Surrogate-model predictions for known or invented materials.

amorphous Si0.94Ti0.06O1.505N0.33 by ML-HSE06 (remark: a learned potential made the glass) -> estimated gap with tail states 3.6 eV